Machine-learning estimates, not calculations

P4̄2₁c Pd₄S(001)/I4/mmm Gd₂BiO₂(101) was studied in ML-estimated r2SCAN+rVV10, where its work of separation equals 2.3 J/m².
P4/mbm Nb₃Si₂(110)/Fm3̄m NaCl(110) was studied in ML-estimated r2SCAN+rVV10 (remark: this method failed a lab check: work of separation), where its work of separation equals 0.7 J/m².
Within ML-estimated r2SCAN+rVV10, P6/mmm TaB2(0001) on Im-3m V(100) is found to have a work of separation of 6.2 J/m².
Fm-3m KCl(100) on Fm-3m KI(100) was studied in ML-estimated r2SCAN+rVV10, where its work of separation equals 0.2 J/m².
Within ML-estimated r2SCAN+rVV10, I4̄ Zr₃Te(100)/Pnma SrRuO₃(010) is found to have a work of separation of 4.8 J/m².
Within ML-estimated r2SCAN+rVV10, Pnma PtGe(001)/Cmcm YSi(111) is found to have a work of separation of 2.2 J/m².
Within ML-estimated r2SCAN+rVV10, R32 Ni₃S₂(101̄1)/P6/mmm LaCu₂(101̄1) is found to have a work of separation of 2.3 J/m².
Within ML-estimated r2SCAN+rVV10, P3₂21 SiO₂(101̄0)/Pnma BaI₂(101) is found to have a work of separation of 0.7 J/m².
Within ML-estimated r2SCAN+rVV10, I4/mmm Gd₂BiO₂(001)/Pnma Ni₂Si(001) is found to have a work of separation of 2.8 J/m².
Pnnm RuSb₂(110)/I4̄2d AgInTe₂(110) was studied in ML-estimated r2SCAN+rVV10, where its work of separation equals 0.6 J/m².
Within ML-estimated r2SCAN+rVV10, Fd3̄m PrPt₂(100)/R3̄m NaN₃(011̄2) (remark: this method failed a lab check: work of separation) is found to have a work of separation of 1 J/m².
P6₃/mmc Ta₂GaC(0001)/Pm3̄m ScPd₃(111) was studied in ML-estimated r2SCAN+rVV10, where its work of separation equals 4.4 J/m².
P3̄m1 Co₂AlSi₂(112̄0)/P4/mmm FePt(101) was studied in ML-estimated r2SCAN+rVV10, where its work of separation equals 3.5 J/m².
Within ML-estimated r2SCAN+rVV10, Cmc2₁ BaZnF₄(010)/Pbcn Rh₂S₃(001) is found to have a work of separation of 0.4 J/m².
Within ML-estimated r2SCAN+rVV10, Fm3̄m Pt(110)/I4₁/a SrZnF₄(112) (remark: this method failed a lab check: work of separation) is found to have a work of separation of 0.8 J/m².
Within ML-estimated r2SCAN+rVV10, P6₃/mmc Ti(0001)/Cc Ga₂Se₃(010) (remark: this method failed a lab check: work of separation) is found to have a work of separation of 2.7 J/m².
Cmcm NiB(010)/I4/mcm RbN₃(001) was studied in ML-estimated r2SCAN+rVV10 (remark: this method failed a lab check: work of separation), where its work of separation equals 0.5 J/m².
Fm3̄m Al(111)/Pnma PtGe(011) was studied in ML-estimated r2SCAN+rVV10, where its work of separation equals 1.9 J/m².
Within ML-estimated r2SCAN+rVV10, Cmcm HfSi₂(010)/Pnma Cd₂GeAs₄(001) (remark: this method failed a lab check: work of separation) is found to have a work of separation of 1.9 J/m².
Within ML-estimated r2SCAN+rVV10, CuZn(110)/C-terminated Ti₃AlC(001) (antiperovskite type) (remark: this method has passed no lab check, and failed one on pairs that react) is found to have a work of separation of 2.6 J/m².
Fm3̄m GeTe(100)/Immm Na₂PtO₂(001) was studied in ML-estimated r2SCAN+rVV10, where its work of separation equals 0.4 J/m².
P4₂/mnm TaO₂(100)/Pm3̄m ScRh₃(111) was studied in ML-estimated r2SCAN+rVV10, where its work of separation equals 2.8 J/m².
P3₁21 IrGe₄(101̄1)/Pm3̄m YB₆(110) was studied in ML-estimated r2SCAN+rVV10, where its work of separation equals 1.9 J/m².
R3̄m B(101̄1)/I4̄2d SiO₂(101) was studied in ML-estimated r2SCAN+rVV10, where its work of separation equals 3.2 J/m².